orthorhombic WMo11 in Immm by ML-DFT-r2SCAN -> enthalpy of formation 0.01 eV/atom
tetragonal TaSiTe in P4/nmm by ML-vdW-DF-cx -> estimated E_g 0.00 eV